ML estimates for real and hypothetical materials:

When an Au substitutional on Si in Ca5Si2N6 (space group C2/m) is calculated with ML-r2SCAN with HSE06 band edges (remark: further charges may be stable), the (0/-1) charge transition level above the VBM is 1.6 eV.

We ran ML-r2SCAN on Ta-doped Ti at 550 K and found that its Gibbs free energy of grain boundary segregation is -0.2 eV.

We ran ML-r2SCAN on Li6BeCl12 (space group R-3) (remark: without LO-TO splitting) and found that its highest phonon wavenumber at q = 0 (without LO–TO splitting) is 511 cm^-1.

We ran ML-r2SCAN on Cs9Rb3Te2O12 (space group I-4) and found that its valence-band hole effective mass is 10 mₑ.

When a (131)-oriented NiNbB3 surface (space group Cmcm) is calculated with an ML model of the study of adsorption in HSE06+D4 (starting from r2SCAN's structures), the ΔE_ads of H (HSE06-D4) is -0.7 eV.

When amorphous Hf52K42Co6 oxide is calculated with ML-r2SCAN with HSE06's shift (remark: a learned potential made the glass; this method failed a lab check), the predicted E_Tauc is 4.8 eV.

When a neutral Ag monovacancy in Al2Ag2Ca (space group P4/nmm) (Ag-rich growth conditions) is calculated with ML-r2SCAN, the energy of formation is 0.9 eV.

We ran ML-r2SCAN with HSE06 band edges on a Se-on-Ga antisite in gallium(III) selenide (space group P61) (under the most favorable growth conditions for the defect) (remark: further charges may be stable) and found that its defect formation energy E^f for a mid-gap Fermi level is 1.1 eV.

We ran ML-r2SCAN+rVV10 on a neutral Te monovacancy in In2SiTe (space group R-3m) (Te-rich growth conditions) and found that its energy of formation is 1.8 eV.

When amorphous hafnium lead oxynitride (Pb/(Hf+Pb) = 0.44, N/(N+O) = 0.2) is calculated with ML-r2SCAN+rVV10 (remark: a learned potential made the glass), the formation energy is -2.5 eV per atom.

When Sb at infinite dilution in titanium (space group P63/mmc) is calculated with ML-r2SCAN, the ΔH_sol (elemental solute reference) is -1.3 eV.

We ran ML-r2SCAN with HSE06 band edges on a Pm substitutional on Ba in ZnBaAsF (space group P4/nmm) (remark: further charges may be stable; 4f levels left out) and found that its (+1/0) charge transition level above the VBM is 1.0 eV.

We ran ML-r2SCAN on MoSc (space group Cmmm) and found that its shear modulus is 43 GPa.

When a dilute Mo solute in Ni (space group I-43m) is calculated with ML-r2SCAN, the ΔH_sol (elemental solute reference) is 0.0 eV.

When TiOs on GaN(000-1) is calculated with ML-r2SCAN with HSE06 band edges (remark: this method failed a lab check), the Φ_Bn is 1.1 eV.

When ScSbS4 (space group Cmmm) (at a temperature of 300 K) is calculated with ML-r2SCAN, the k_L (no isotope scattering) is 9 W/mK.

When a (0001)-oriented SnFe3V2 surface (space group P-3m1) is calculated with an ML model of the study of adsorption in HSE06+D4 (starting from r2SCAN's structures), the ΔE_ads of H (HSE06-D4) is -0.8 eV.

When Pd and Sc on each other's sites in Sc3Pd (space group Pm-3n) (charge: 0) is calculated with ML-r2SCAN, the defect formation energy E_form of a closely spaced antisite pair is 1.4 eV.

When the Immm CsS(010)/P63/mmc CuScS2(10-10) interface is calculated with ML-r2SCAN+rVV10 (remark: this method failed a lab check), the separation work is 0.6 J/m^2.

We ran ML-r2SCAN+U and HSE06 on Cr2GeO4 (space group Fddd) and found that its static dielectric constant is 10.

We ran ML-r2SCAN+rVV10 with HSE06 band edges on a film of platinum(111) on calcium zirconate (001) and found that its Φ_Bn is 2.6 eV.

We ran an ML model of a dielectric-dependent hybrid with spin–orbit coupling on the junction between barium titanate and Ba0.5Sr0.5Zr0.75Sn0.25O3 on a (001) KTaO3 substrate (remark: this method failed a lab check) and found that its CBM of Ba0.5Sr0.5Zr0.75Sn0.25O3 relative to BaTiO3 is 2.2 eV.

When Au24Cu2In3Mg4 (space group C2/m) is calculated with ML-r2SCAN, the ħω_p is 6.3 eV.

We ran ML-HSE06 on a (110)-oriented Ba2SeO5 surface (space group Fmm2) (from the bulk band edges) and found that its VBM depth below vacuum is 5.6 eV.